Q: What does ML-r²SCAN give for a dilute Te impurity in cubic Pd (Fm3̄m)?
A: The heat of solution with respect to the pure elemental solute is -0.84 eV.